# Learned estimates of DFT results for possibly hypothetical materials

Within ML-r2SCAN, SnGa4ZnHo4S11 (R3m) (at 300 kelvin) is found to have an isotopically pure lattice thermal conductivity of 1.85 W/(m K). Bi3MgSrRb3K2 (P2) was studied in ML-r2SCAN, where its mean lattice thermal conductivity with one isotope of each element at 300 K by the Boltzmann equation in r2SCAN equals 0.40 W/(m K). AlHgAsS (P-1) (temperature: 300) was studied in ML-r2SCAN, where its mean lattice thermal conductivity with one isotope of each element at 300 K by the Boltzmann equation in r2SCAN equals 1.39 W/(m K). Within ML-r2SCAN+U, Mn2CoO6 (Cmce) (at 300 kelvin) is found to have an isotopically pure lattice thermal conductivity of 97 W/(m K).